Estimated by a model fitted to DFT

Task: estimate the ML-estimated HSE06 result for the Mn interstitial in the first coordination shell of In on the Hf sublattice in monoclinic HfO2.
Answer: binding energy (positive if they attract) (In_Hf(-1) + Mn_i(0) → In_Hf–Mn_i(-1)) 0.25 eV

Task: estimate the ML-estimated HSE06 result for a nearest-neighbor pair of Ta at a Zn site and Be on the Zn site in zinc-blende ZnSe.
Answer: binding energy for E_F pinned at the conduction band's bottom 0.03 eV

Q: What does ML-HSE06 give for Bi in place of one Si atom paired with Sb replacing a Si atom in 4H-SiC (P63mc)?
A: The E_B (neutral) is 1.21 eV.

Task: estimate the surrogate HSE06 result for the first-neighbour pair formed by substitutional Zr on the Ga site and an interstitial Cl atom in wurtzite GaN.
Answer: binding energy of the +2 complex -0.09 eV

Q: What does ML-estimated HSE06 give for the Y_Al-H_i complex in α-Al2O3 (R-3c)?
A: The binding energy for all-neutral constituents is 0.13 eV.

Q: What does surrogate HSE06 give for C on O's site next to Li on Be's site in wurtzite BeO?
A: The E_B (neutral) is 3.25 eV.

Q: What does ML-estimated HSE06 give for the V_N defect immediately neighbouring one Sn atom in place of a host Al atom in wurtzite AlN?
A: The complex binding energy for total charge -1 is 2.95 eV.

Q: What does estimated HSE06 give for Be on Zn's site next to F on O's site in wurtzite ZnO (P63mc)?
A: The energy gain upon Be_Zn(0) + F_O(+1) → Be_Zn–F_O(+1) is 0.21 eV.

Task: estimate the ML-estimated HSE06 result for substitutional Na on the Zn sublattice next to Ti substituting for Zn in zinc-blende ZnS.
Answer: binding energy (positive if they attract) (Fermi level at mid-gap) 0.67 eV

Q: What does surrogate HSE06 give for the In_Ga substitutional defect in the first coordination shell of interstitial Ni in β-Ga2O3?
A: The association energy for In_Ga(0) + Ni_i(+2) → In_Ga–Ni_i(+2) is -0.04 eV.

Task: estimate the ML-estimated HSE06 result for one In atom in place of a host Zr atom in the first coordination shell of substitutional Sr on the Hf site in HfZrO4 (Pc) (an ordered alloy).
Answer: binding energy in the neutral charge state 0.59 eV

Q: What does surrogate HSE06 give for Ti on the Zr sublattice adjacent to Y substituting for Zr in zircon (ZrSiO4)?
A: The binding energy (positive if they attract) (Ti_Zr(0) + Y_Zr(-1) → Ti_Zr–Y_Zr(-1)) is 0.11 eV.

Task: estimate the ML-HSE06 result for the Se_As-Li_i complex in zinc-blende GaAs.
Answer: binding energy (positive if they attract) (Se_As(+1) + Li_i(+1) + 2 e⁻ → Se_As–Li_i(0)) -0.12 eV

Q: What does surrogate HSE06 give for Li on In's site next to W on In's site in bixbyite In2O3?
A: The binding energy (Fermi level at the conduction band's bottom) is 2.56 eV.

Task: estimate the estimated HSE06 result for N on O's site next to interstitial C in hexagonal La2O3.
Answer: binding energy (positive if they attract) (N_O(-1) + C_i(+2) → N_O–C_i(+1)) 1.96 eV

Q: What does estimated HSE06 give for the nearest-neighbour pair of a single Sn atom replacing Y and one F atom in an interstitial position in bixbyite Y2O3?
A: The pair binding energy at total charge 0 is 0.39 eV.

Q: What does ML-estimated HSE06 give for an interstitial N atom next to substitutional B on the Si site in silicon?
A: The E_B (neutral) is 1.73 eV.

Q: What does ML-estimated HSE06 give for a nearest-neighbor pair of an Y atom occupying a Mg site and Cu at a Mg site in rock-salt MgO?
A: The defect-pair binding energy for Cu_Mg(-1) + Y_Mg(+1) → Cu_Mg–Y_Mg(0) is 0.65 eV.

Q: What does estimated HSE06 give for the B_Si-C_i complex in alpha-quartz SiO2 (P3221)?
A: The pair binding energy (B_Si(-1) + C_i(-2) → B_Si–C_i(-3)) is -0.95 eV.

Q: What does ML-estimated HSE06 give for the As_N-B_N complex in zinc-blende BN?
A: The complex binding energy, As_N(0) + B_N(-1) → As_N–B_N(-1) is 0.47 eV.

Task: estimate the ML-HSE06 result for a nearest-neighbor pair of Ta in place of one Si atom and O replacing a N atom in β-Si3N4.
Answer: charge-neutral pair binding energy 2.18 eV

Task: estimate the ML-estimated HSE06 result for a complex of a Hf atom occupying a Ge site and Sb at a Ge site in rutile GeO2.
Answer: complex binding energy with E_F at the valence band's top 0.04 eV

Task: estimate the ML-HSE06 result for Mo on Zr's site next to a vacancy of Zr in monoclinic ZrO2 (P21/c).
Answer: binding energy (positive if they attract) (Mo_Zr(+2) + v_Zr(-4) → Mo_Zr–v_Zr(-2)) 2.22 eV

Q: What does ML-estimated HSE06 give for the C_i-N_i complex in rutile TiO2 (P42/mnm)?
A: The binding energy (positive if they attract) (C_i(+4) + N_i(-1) → C_i–N_i(+3)) is 1.24 eV.

Q: What does estimated HSE06 give for a vacancy on the Te sublattice paired with a single Si atom replacing Te at nearest-neighbour distance in zinc-blende CdTe (F-43m)?
A: The binding energy for all-neutral constituents is 1.95 eV.

Task: estimate the surrogate HSE06 result for substitutional Ca on the Zn site directly beside one Ba atom in place of a host Ga atom in InGaZnO4 (P2/m) (an ordered alloy).
Answer: binding energy of the pair in charge state -1 0.1 eV

Task: estimate the ML-HSE06 result for Li on Ga's site next to Li on Ga's site in zinc-blende GaSb (F-43m).
Answer: charge-conserving binding energy for Li_Ga(-2) + Li_Ga(-2) + 2 h⁺ → Li_Ga–Li_Ga(-2) -0.29 eV

Q: What does surrogate HSE06 give for a complex of a single Mo vacancy and a single In atom replacing Mo at nearest-neighbour separation in 2H-MoS2?
A: The binding energy (positive if they attract) (In_Mo(-1) + v_Mo(-1) → In_Mo–v_Mo(-2)) is 0.71 eV.

Task: estimate the ML-estimated HSE06 result for a complex of an In atom occupying a W site and Na on the W site in 2H-WSe2.
Answer: binding energy (positive if they attract) (Fermi level at mid-gap) 0.43 eV

Q: What does estimated HSE06 give for one C atom in an interstitial position immediately neighbouring the H_i defect in zinc-blende SiGe (an ordered alloy)?
A: The pair binding energy at total charge 0 is 1.99 eV.

Task: estimate the ML-predicted HSE06 result for substitutional Sc on the Ga site and the P monovacancy side by side in 3C-GaP.
Answer: binding energy (positive if they attract) (Sc_Ga(0) + v_P(+1) → Sc_Ga–v_P(+1)) 0.51 eV